## YLaCs2Te2S3 (#1)
ML-r²SCAN results
bulk modulus K: 25.9 GPa

## glassy Sn-In-Ga-Mg-O (cation ratio Sn:In:Ga:Mg = 36:33:16:15)
ML-r2SCAN+rVV10 results
remark: a learned potential made the glass
modulus of elasticity: 120 GPa

## Pd6AgZr3Ba16O14 (#1)
ML-r²SCAN results
room-temperature resistivity: 101 μΩ·cm

## glassy Bi/W-doped TiO2 (8 cation % Bi and 6 cation % W)
ML-r²SCAN results
remark: a learned potential made the glass
static dielectric constant ε0: 31.4